Estimates from a network trained on simulations for materials that may not exist (not calculations).

At the ML-r²SCAN level, Nb2N [Pbcn] shows a bulk modulus of 267 GPa.
According to ML-r²SCAN, Sr8Sc3Cu3Rh [R-3m, rhombohedral] has a bulk modulus of 22 GPa.
At the ML-r²SCAN+rVV10 level, YAlSnO5 [Pbam, orthorhombic] shows a bulk modulus of 178 GPa.
At the ML-r²SCAN level, La2Zn2Co3Ge6 [P-4, tetragonal] shows a bulk modulus of 104 GPa.
According to ML-r²SCAN, Na2CO3 [P21/m] has a bulk modulus of 46 GPa.
At the ML-r²SCAN level, Cu6InGe [P-6m2] shows a bulk modulus of 135 GPa.
At the ML-r²SCAN level, Ba2In6As2IrPd6 [P4/mmm, tetragonal] shows a bulk modulus of 83 GPa.
At the ML-r²SCAN level, V18SnGeMo13C26 [P-6m2, hexagonal] shows a bulk modulus of 292 GPa.
At the ML-r²SCAN level, Sm2Mg3Zn6Ni3Ru [I4/mmm, tetragonal] shows a bulk modulus of 92 GPa.
According to ML-r²SCAN, CaCo14Ni6B12 [P4/mmm, tetragonal] has a bulk modulus of 225 GPa.
At the ML-r²SCAN+rVV10 level, MgGaSb [C2, monoclinic] shows a bulk modulus of 44 GPa.
According to ML-r²SCAN, TiZn3Fe14Pt6 [C2/m, monoclinic] has a bulk modulus of 176 GPa.